# Surrogate-model predictions (not calculations)

Calculations on the FrRh₃O₆(001) surface in #63 with ML-RPBE yield an adsorption energy of O by RPBE of 3.6 eV.
Calculations on amorphous Ge23S41Se36 with ML-r²SCAN+D3 (remark: a learned potential made the glass) yield a formation energy of -0.1 eV/atom.
With ML-DFT (r2SCAN), we obtain for La₈Y₄MgCu₅ in #71 a plasma frequency of 2.1 eV.
Calculations on Sr3P2O2S6 in P-3m1 with an ML model of a calculation of effective masses (r²SCAN on HSE06's structure, without spin-orbit coupling) yield a mean hole mass of 0.9 mₑ.
With ML-DFT (r2SCAN), we obtain for Cu₂ZnGeTe₂Se₂ in #5 (at 300 K) an isotopically pure lattice thermal conductivity of 7 W/(m K).
With ML-r²SCAN+rVV10 with HSE06 band edges, we obtain for the La₂SiO₅ (1̄01) (X1 oxyorthosilicate type)/Ir (001) interface an electron barrier of 3.4 eV.
Calculations on a Ca-on-Ba antisite defect (Ca_Ba) in Ba₂CaSi₂O₇ in #15 with ML-r²SCAN with HSE06 band edges (remark: further charges may be stable) yield a transition level above valence band (0/-1) of 6.0 eV.
Calculations on Al0.8125Ga0.1875As0.125P0.875/AlAs0.25P0.75 on Al0.5625Ga0.4375P(001) with ML-HSE06 + spin-orbit coupling (remark: this method failed a lab check) yield an electron barrier from the first layer into the second of -0.1 eV.
Calculations on the junction between In₀.₈₁₂₅Al₀.₁₈₇₅P₀.₈₇₅Sb₀.₁₂₅ and In₀.₃₁₂₅Ga₀.₆₈₇₅As₀.₀₆₂₅P₀.₉₃₇₅ (substrate: InP(001)) with ML-HSE06 + spin-orbit coupling (remark: this method failed a lab check) yield an electron barrier from the first layer into the second of 0.0 eV.
Calculations on migration of the Al interstitial in Co₂Al₃Si in #227 (path: the easiest) with ML-r²SCAN on a learned potential's paths yield a migration barrier of 1.0 eV.
With ML-r²SCAN+rVV10, we obtain for francisite-type BiCu₃O₂(SeO₃)₂I a mean electron mass of 1.7 m_e.
Calculations on the CrVO₄(112) surface in #63 with ML-RPBE yield an adsorption energy of CH3 by RPBE of 0.4 eV.